Machine-learning estimates, not calculations

With ML-estimated HSE06, we obtain for In on Si's site next to Zn on Si's site in diamond cubic Si [Fd-3m] an E_bind (In_Si (q = 0) + Zn_Si (q = +1) ⇌ (In_Si-Zn_Si) (q = +1), isolated defects minus complex) of 1.47 eV.